Machine-learning estimates for known or invented materials (not simulated directly):

Task: estimate the ML-r2SCAN result for CaIr2Si5 (Immm).
Answer: plasmonic quality −ε1/ε2 at 633 nm 0.1

Q: What does ML-r2SCAN give for Mg4Ag3Ga2 (C2/m)?
A: The plasmonic quality −ε1/ε2 at 633 nm is 1.0.

Q: What does ML-r2SCAN give for intermetallic SrMg2Sn2 (P4/mmm)?
A: The plasmonic quality −ε1/ε2 at 633 nm is 0.0.

Q: What does ML-r2SCAN give for intermetallic La5CoPb3 (P63/mcm)?
A: The plasmonic quality −ε1/ε2 at 633 nm is 0.0.

Task: estimate the ML-r2SCAN result for Ba8Si3Sn16Ge9Rh4 (Amm2).
Answer: plasmonic quality −ε1/ε2 at 633 nm 0.0

Task: estimate the ML-r2SCAN result for La2Zn5Tc2Ir6Au3 (Ibam).
Answer: plasmonic quality −ε1/ε2 at 633 nm 0.1

Q: What does ML-r2SCAN give for intermetallic YCa (Pm-3m)?
A: The plasmonic quality −ε1/ε2 at 633 nm is 0.6.

Task: estimate the ML-r2SCAN result for intermetallic La5CoFe6 (Cmmm).
Answer: plasmonic quality −ε1/ε2 at 633 nm 0.1

Q: What does ML-r2SCAN give for MgZn4Ga4 (I4/mmm)?
A: The plasmonic quality −ε1/ε2 at 633 nm is 1.9.

Q: What does ML-r2SCAN give for intermetallic MnCr7 (Fm-3m)?
A: The plasmonic quality −ε1/ε2 at 633 nm is 0.0.

Q: What does ML-r2SCAN give for Sr6In8Sn8Ge10Au (Imm2)?
A: The plasmonic quality −ε1/ε2 at 633 nm is 0.1.

Q: What does ML-r2SCAN give for Pt6CuP (platinum copper phosphide) (P4/mmm)?
A: The plasmonic quality −ε1/ε2 at 633 nm is 0.2.

Task: estimate the ML-r²SCAN+rVV10 result for CaRhAs2 (calcium rhodium arsenide) (P4/nmm).
Answer: plasmonic quality −ε1/ε2 at 633 nm 0.3

Q: What does ML-r2SCAN give for intermetallic Sc2Ni3Al4 (Fmmm)?
A: The plasmonic quality −ε1/ε2 at 633 nm is 0.2.

Q: What does ML-r2SCAN give for intermetallic BaSrPt4 (F-43m)?
A: The plasmonic quality −ε1/ε2 at 633 nm is 0.3.

Q: What does ML-r2SCAN give for intermetallic Pd2NiSn (F-43m)?
A: The plasmonic quality −ε1/ε2 at 633 nm is 0.4.

Q: What does ML-r2SCAN give for intermetallic MoRh4Pt3 (I4/mmm)?
A: The plasmonic quality −ε1/ε2 at 633 nm is 0.7.

Q: What does ML-r2SCAN give for intermetallic Sc4Fe3Pd (Pmmm)?
A: The plasmonic quality −ε1/ε2 at 633 nm is 0.2.

Task: estimate the ML-r2SCAN result for intermetallic Ca3Ag3Sn2 (Pmm2).
Answer: plasmonic quality −ε1/ε2 at 633 nm 0.2

Q: What does ML-r2SCAN give for ZrAgZn (P-6m2)?
A: The plasmonic quality −ε1/ε2 at 633 nm is 0.4.

Task: estimate the ML-r2SCAN result for Y3Pt7P2 (yttrium platinum phosphide) (Cmmm).
Answer: plasmonic quality −ε1/ε2 at 633 nm 0.1

Task: estimate the ML-r2SCAN result for intermetallic Ba3Co4Cu9Bi12 (I4/mmm).
Answer: plasmonic quality −ε1/ε2 at 633 nm 0.1

Task: estimate the ML-r2SCAN result for intermetallic Sr2Au8Sn (P42nm).
Answer: plasmonic quality −ε1/ε2 at 633 nm 0.8

Task: estimate the ML-r2SCAN result for Cu6Zn2Ge (copper zinc germanide) (P-1).
Answer: plasmonic quality −ε1/ε2 at 633 nm 1.2